A fitted model's guesses for real and hypothetical materials

ML-DFT (r2SCAN) gives the Ca₄La₁₅Y₆Au₁₅(213̄0) surface [P6̄m2] a specific surface energy of 0.88 J/m². ML-DFT (r2SCAN) predicts that the LaCu₂Ag₃F₁₂(112̄0) surface [P6̄m2] has a specific surface energy of 0.39 J/m². ML-r2SCAN+rVV10 gives the SrCdS₂(210) surface [Pnma] a specific surface energy of 0.65 J/m². ML-DFT (r2SCAN) predicts that the ZrSc₈Ge₄Mo₃C₄(130) surface [Cmcm] has a specific surface energy of 1.69 J/m².